# Approximate values from a learned model for real and hypothetical materials (not first-principles results)

Formula  Space group  System  Functional  Remark  Result
a-Ga2O3-ZnO-SiO2-SnO2 (29 mol% Ga2O3, 20.6 mol% SiO2 and 12.9 mol% SnO2, balance ZnO)  -  -  ML-r²SCAN+rVV10  a learned potential made the glass  density 4.93 g/cm³
rhombohedral palladium oxide Pd3O8  R-3  (01-12)-oriented surface  ML-RPBE  -  adsorption energy of H by RPBE -1.55 eV
cubic PdAg intermetallic  Pm-3m  point defect V_Pd⁰, Pd-rich conditions  ML-r²SCAN  -  defect formation energy 0.95 eV
CeV2Li20  Fd-3m  -  ML-r²SCAN  -  estimated band gap 0.00 eV
Zr  P6/mmm  dilute Al solute  ML-r²SCAN  -  heat of solution from its element -0.75 eV
monoclinic lithium barium plutonium oxide LiBa4Pu3O12  C2/m  -  ML-r²SCAN+U  -  hole mass 9.9 m_e
CuFeSe2  Pnma  neutral Cu vacancy, Cu-rich  ML-r²SCAN+rVV10  -  defect formation energy 0.36 eV
monoclinic Ba5SiS9  P21/c  -  ML-r²SCAN+rVV10  -  shear modulus 21.2 GPa
cubic Al7ZnPt3 intermetallic  Fm-3m  -  ML-r²SCAN  -  energy of formation -0.73 eV per atom
trigonal GaRaSiH  P3m1  -  ML-HSE  -  electronic permittivity 13.1
YSi(001) [Cmcm] on Cu3NbSe4(100) [P-43m]  -  -  ML-r²SCAN+rVV10  this method failed a lab check  work of separation 1.27 J/m²
a-SiO2-La2O3-TiO2 (17 mol% La2O3 and 8.2 mol% TiO2, balance SiO2)  -  -  an ML model of a learned potential  -  density 3.56 g/cm³